* LaY0.5Al0.5O3/Pb0.5Sr0.5SnO3 heterostructure, (001) orientation, at the in-plane lattice constant of PbTiO3: an ML model of a dielectric-dependent hybrid + spin-orbit coupling (remark: this method failed a lab check) valence band discontinuity ΔE_v (positive if higher in LaAl0.5Y0.5O3) -0.54 eV
* La4MgAgCo2 (R-3m): ML-DFT (r2SCAN) K_0 44.0 GPa